NiAs2 contact on Ge(001) | ML-r2SCAN with HSE06 band edges (remark: this method failed a lab check) | electron barrier 0.63 eV
K2Ag2ThTe4 in C2/m | ML-r2SCAN+rVV10 | energy of formation -1.04 eV/atom